Surrogate-model predictions

crystal  space group  case  functional  result
β-Si3N4  P63/m  extra, interstitial O atom beside Sr at a Si site  ML-HSE06  binding energy (positive if they attract) (Sr_Si(-2) + O_i(0) → Sr_Si–O_i(-2)) 1.3 eV
rhombohedral LaAlO3  R-3c  In in place of one La atom next to substitutional S on the O sublattice  ML-predicted HSE06  reaction energy gain for In_La(0) + S_O(+2) → In_La–S_O(+2) 0.71 eV
wurtzite BeO  P63mc  In substituting for Be immediately neighbouring the Ga_Be substitutional defect  ML-predicted HSE06  pair binding energy (Ga_Be(+1) + In_Be(+1) → Ga_Be–In_Be(+2)) -0.84 eV
rock-salt MgO  -  N_O-Mn_i complex  ML-HSE06  binding energy with pair and constituents neutral 3.43 eV